Calculated results with some random noise added

1. monoclinic hafnium oxide (P2₁/c), defect pair of F replacing O and Ti replacing Hf: approximate HSE06 trap level Et − Ev (+/0) 3.38 eV